Machine-learning estimates, not calculations

{"formula": "cubic LaCd(110) on top of orthorhombic SrNbO3(010)", "xc": "ML-r2SCAN+rVV10", "interface separation energy [J m⁻²]": 1.66}
{"formula": "Cmcm ScGe(001) on Pc Ag2ZnSiS4(010)", "xc": "ML-r2SCAN+rVV10", "remark": "this method failed a lab check: work of separation", "interface separation energy [J m⁻²]": 1}
{"formula": "I41/amd Sn(100) on P63/m Nb3S4(10-10)", "xc": "ML-r2SCAN+rVV10", "interface separation energy [J m⁻²]": 1.46}
{"formula": "cubic ZrRu(110) on top of cubic potassium selenide (111)", "xc": "ML-r2SCAN+rVV10", "remark": "this method failed a lab check: work of separation", "interface separation energy [J m⁻²]": 0.86}
{"formula": "P63/mmc Ho(10-11) on Pnma Cr3C(001)", "xc": "ML-r2SCAN+rVV10", "interface separation energy [J m⁻²]": 3.85}
{"formula": "rhombohedral CaGa2As2(10-14) on top of hexagonal molybdenum disulfide (0001)", "xc": "ML-r2SCAN+rVV10", "interface separation energy [J m⁻²]": 0.4}
{"formula": "cubic ZrW2(100) on top of orthorhombic scandium monosilicide (010)", "xc": "ML-r2SCAN+rVV10", "interface separation energy [J m⁻²]": 3.78}
{"formula": "hexagonal Zr2InN(0001) on top of tetragonal SrNb4O6(001)", "xc": "ML-r2SCAN+rVV10", "interface separation energy [J m⁻²]": 2.48}
{"formula": "tungsten(110) [Im-3m] on top of cubic rhodium(100)", "xc": "ML-r2SCAN+rVV10", "interface separation energy [J m⁻²]": 6.59}
{"formula": "Pbcn V2C(111) on R-3m NaTlO2(10-14)", "xc": "ML-r2SCAN+rVV10", "remark": "this method failed a lab check: work of separation", "interface separation energy [J m⁻²]": 3.31}
{"formula": "Cmcm Zr3AlN(010) on Fm-3m Pt(110)", "xc": "ML-r2SCAN+rVV10", "interface separation energy [J m⁻²]": 6.14}
{"formula": "cubic lanthanum bismuthide (100) on top of tetragonal niobium phosphide (103)", "xc": "ML-r2SCAN+rVV10", "interface separation energy [J m⁻²]": 1.28}
{"formula": "Cmcm ZrSi2(010) on P4/mmm FePt(001)", "xc": "ML-r2SCAN+rVV10", "interface separation energy [J m⁻²]": 5.12}
{"formula": "tetragonal TaRu(101) on top of hexagonal yttrium disilicide (10-10)", "xc": "ML-r2SCAN+rVV10", "interface separation energy [J m⁻²]": 3.31}
{"formula": "tetragonal Ga2AsP(112) [zincblende (110)] on top of cubic strontium chloride (110)", "xc": "ML-r2SCAN+rVV10", "interface separation energy [J m⁻²]": 0.36}
{"formula": "cubic molybdenum(110) on top of rhombohedral RbTbS2(10-14)", "xc": "ML-r2SCAN+rVV10", "remark": "this method failed a lab check: work of separation", "interface separation energy [J m⁻²]": 1.56}
{"formula": "cubic TbHg(110) on top of cubic lanthanum zirconate (110)", "xc": "ML-r2SCAN+rVV10", "remark": "this method failed a lab check: work of separation", "interface separation energy [J m⁻²]": 1.22}
{"formula": "hexagonal molybdenum phosphide (10-10) on top of cubic niobium(110)", "xc": "ML-r2SCAN+rVV10", "interface separation energy [J m⁻²]": 4.6}
{"formula": "tetragonal Hf5Te4(110) on top of cubic LuRh2(110)", "xc": "ML-r2SCAN+rVV10", "interface separation energy [J m⁻²]": 2.32}
{"formula": "hexagonal Zr5Al3C(0001) on top of rhombohedral RbHoSe2(0001)", "xc": "ML-r2SCAN+rVV10", "remark": "this method failed a lab check: work of separation", "interface separation energy [J m⁻²]": 0.88}
{"formula": "cubic nickel(111) on top of rhombohedral boron(10-11)", "xc": "ML-r2SCAN+rVV10", "remark": "this method failed a lab check: work of separation", "interface separation energy [J m⁻²]": 4.41}
{"formula": "R-3m RbHoO2(0001) on P63/mmc K3Sb(0001)", "xc": "ML-r2SCAN+rVV10", "interface separation energy [J m⁻²]": 0.58}
{"formula": "orthorhombic cadmium uranate (010) on top of tetragonal zirconium germanate (001)", "xc": "ML-r2SCAN+rVV10", "interface separation energy [J m⁻²]": 0.85}
{"formula": "orthorhombic calcium stannate (010) on top of cubic SiGe(110)", "xc": "ML-r2SCAN+rVV10", "interface separation energy [J m⁻²]": 2.45}